Neural-network predictions for possibly hypothetical materials.

| Crystal | Symmetry | Method | v_l [km/s] |
|---|---|---|---|
| Ba2AlW5Se4 | P-3m1, no. 164 | ML-r²SCAN | 3.81 |